Machine-learning estimates, not calculations

formula	symmetry	system	method	remark	trap level Et − Ev (+1/0) [eV]
bixbyite In2O3	Ia-3	Be on In's site next to Sn on In's site	ML-predicted HSE	shallow levels aren't counted	0.86